A fitted model's guesses for possibly hypothetical materials:

Task: estimate the ML-r²SCAN with HSE06 band edges result for Er3Si5 in contact with Ga2AsSb (001) (remark: this method failed a lab check; 4f levels left out).
Answer: Schottky barrier height for electrons -0.13 eV

Task: estimate the ML-hybrid DFT (HSE06) result for the (10-12) face of Ba3Zr2TiO9 (P-3m1, trigonal) (from the bulk band edges).
Answer: ionisation energy 6.73 eV

Task: estimate the ML-r²SCAN+rVV10 with HSE06 band edges result for hexagonal Si3N4 (0001) grown on rhombohedral Th3N4 (0001), coincidence cell 2.
Answer: ΔEv (film relative to the substrate) -0.47 eV

Task: estimate the ML-r²SCAN+rVV10 with HSE06 band edges result for NaTaO3 (120) covered by Na (110).
Answer: Schottky barrier height for electrons -0.39 eV

Q: What does ML-r²SCAN+rVV10 give for LiNbO3 (11−20) covered by Hf (0001) (remark: this method failed a lab check)?
A: The reversible work per unit area to separate the interface into two free surfaces is 3.04 J/m2.

Q: What does ML-r²SCAN with HSE06 band edges give for a bromine-for-tellurium substitution (BrTe) in Ba2SrTeO6 (R-3, rhombohedral) (in the growth that favours it most) (remark: further charges may be stable)?
A: The formation energy (EF = Eg/2) is 2.85 eV.

Task: estimate the ML-r²SCAN+rVV10 result for orthorhombic Cd2GeAs4 (100) covered by B3 BeTe (111)B (remark: this method failed a lab check).
Answer: work per unit area to separate the interface into two free surfaces 0.72 J/m2

Q: What does ML-DFT (r2SCAN) give for the (001) face of Nb5Ge3 (I4/mcm, tetragonal)?
A: The surface formation energy is 2.07 J/m2.

Task: estimate the ML-r²SCAN+rVV10 with HSE06 band edges result for P2/c NiWO4(120) on Pnnm RuP2(010).
Answer: ΔEv (film relative to the substrate) -1.87 eV

Q: What does ML-r²SCAN+rVV10 give for a-Ga20As28Te52 (remark: a learned potential made the glass)?
A: The energy of formation is -0.08 eV per atom.

Q: What does ML-DFT (r2SCAN) give for Ra2SrF6 (Immm, orthorhombic)?
A: The E_form is -3.92 eV per atom.

Q: What does ML-r²SCAN+rVV10 give for Cu2HgSiS2Se2 (C2, monoclinic) (at 300 K)?
A: The lattice contribution to thermal conductivity in the isotopically pure limit is 1.26 W/m-K.

Task: estimate the ML-HSE06 with spin–orbit coupling result for the AlAs–Al0.5Ga0.5As0.9375P0.0625 heterointerface on a (001) GaAs substrate (remark: this method failed a lab check).
Answer: ΔEv (first layer relative to the second layer) -0.27 eV

Q: What does ML-r²SCAN with HSE06 band edges give for a hydrogen monovacancy (VH) in Na2NiH6 (Fm-3m, cubic) (remark: further charges may be stable)?
A: The acceptor ionization energy (0/-1) is 3.72 eV.

Task: estimate the ML-r²SCAN+rVV10 result for hexagonal Ru (0001) covered by cubic RbF (100) (remark: this method failed a lab check).
Answer: work per unit area to separate the interface into two free surfaces 0.55 J/m2

Q: What does ML-DFT (r2SCAN) give for a neutral sulfur monovacancy (VS) in Sc5SiS5 (C2/m, monoclinic) (S-rich)?
A: The energy of formation is 4.47 eV.

Task: estimate the ML-HSE06 with spin–orbit coupling result for the In0.4375Ga0.5625As0.0625P0.9375–AlAsP (43.75% P) heterointerface on a (001) GaAs substrate (remark: this method failed a lab check).
Answer: ΔEc (second layer relative to the first layer) -0.24 eV

Task: estimate the ML-DFT (r2SCAN) result for largely disordered NiPb on amorphous SiO2 (remark: a learned potential made the glass; this method failed a lab check).
Answer: effective work function 3.90 eV

Task: estimate the ML-r²SCAN+rVV10 result for a-Si0.45Al0.34K0.13Li0.08O0.3N0.81 (remark: a learned potential made the glass).
Answer: mass density 2.90 g/cm³

Q: What does ML-DFT (r2SCAN) give for a neutral B vacancy in Zn4B6O12Se (I-43m) (B-rich)?
A: The energy of formation is 11.11 eV.

Q: What does an ML model of the study of a defect (r²SCAN, against HSE06's band edges) give for an interstitial hydrogen atom (H(i)) in SrIn2P2 (P6_3/mmc, hexagonal) (remark: further charges may be stable)?
A: The defect formation enthalpy at mid-gap EF under the growth conditions most favourable to the defect is 1.62 eV.

Task: estimate the ML-DFT (r2SCAN) result for HfAl3In3FeIr18 (R-3m).
Answer: bulk elastic modulus 267 GPa

Task: estimate the ML-evGW0 result for CaBi2O6 (P-31m, trigonal).
Answer: estimated E_gap 3.24 eV

Q: What does ML-DFT (r2SCAN) give for a-SiO2 with a Mo3Nb metal gate (remark: a learned potential made the glass; this method failed a lab check)?
A: The effective work function is 3.96 eV.